Estimates, from a fitted model

Columns: ML-estimated highest phonon frequency [cm-1]; ML-estimated compression modulus [gigapascals]; ML-estimated formation enthalpy [eV/at.]
Fe0.9Cr0.1Ge = 318 147 -0.12
Mg2NbGaN4 = 824 143 -1.04
Ba0.2Ca0.8PtP2O8 = 1119 71 -2.26
ZnMn2O2.91S0.09 = 533 139 -1.93
NdRu3(BO3)4 = 1281 175 -2.20
W3CBrN7 = 2000 64 -0.15
KNi8 = 306 119 0.01
PdS0.2Se1.8 = 326 42.1 -0.27
NdPSe4 = 445 35.4 -1.04
KO8 = 1373 12.9 -0.27
H9ReSr = 2084 26.5 -0.22
Li2GeSe3 = 397 31.4 -0.88
KErGeO4 = 819 82 -2.80
Al0.04Ga0.96 = 284 61 -0.06
monoclinic Yb4TiS4O4 [C2/m, monoclinic] = 567 103 -2.84
C0.6Se0.4 = 1730 8.5 0.55